Rough figures, taken from calculations and perturbed at random

Task: estimate the approximate HSE06 result for Ti in place of one Hf atom next to Zr in place of one Hf atom in HfO2 [Pca21].
Answer: 0/-1 level below the conduction band minimum 2.61 eV

Q: What does approximate HSE06 give for a nearest-neighbor pair of a V_W vacancy and a niobium atom occupying a tungsten site in bulk 2H-WS2 (remark: Nb_W–v_W(-3) may not be converged)?
A: The distance of the -2/-3 level below the conduction band is 0.24 eV.

Q: What does approximate HSE06 give for the F_O-V_Ge complex in rutile GeO2 (remark: F_O–v_Ge can rearrange into a lower defect)?
A: The energy of the -2/-3 transition below the conduction band bottom is 1.72 eV.

Q: What does approximate HSE06 give for a complex of substitutional C on the O sublattice and Sn on the In site in bixbyite In2O3 [Ia-3] (remark: C_O–Sn_In(+5) may not be converged)?
A: The +5/+2 thermodynamic level below the CBM is 0.4 eV.